Surrogate-model predictions

crystal & space group & system & theory & binding energy (positive if they attract) (Fermi level at the host's own trapped hole's level) [eV] \\
\hline
monoclinic HfO2 & P21/c & In on Hf's site next to Mo on Hf's site & ML-predicted HSE06 hybrid DFT & -0.08 \\